Machine-learning estimates, not calculations

{"compound": "cubic SiC (silicon carbide)", "space_group": "F-43m, No. 216", "system": "Ta_i diffusion, 3C, q=0", "method": "estimated r2SCAN", "migration barrier [eV]": 1.59}
{"compound": "HfO2", "space_group": "Pca21", "system": "As on O's site next to Si on Hf's site", "method": "estimated HSE06", "remark": "shallow levels aren't counted", "(-1/+1) CTL above the VBM [eV]": 2.73}
{"compound": "InP (indium phosphide)", "system": "Ga_P-Sn_In", "method": "surrogate HSE06", "E_bind (positive if bound) for neutral defects [eV]": 1.31}
{"compound": "α-Al2O3", "space_group": "R-3c", "system": "S on O's site next to Y on Al's site", "method": "ML-estimated HSE06", "E_bind (positive if bound) for (S_O-Y_Al)^+2 from S_O^+2 + Y_Al^0 [eV]": 0.79}